Machine-learning estimates, not calculations

We ran ML-predicted HSE06 on P in place of one Si atom beside Cd substituting for Si in zinc-blende SiC and found that its binding energy for Cd_Si(-1) + P_Si(+1) → Cd_Si–P_Si(0) is 0.66 eV.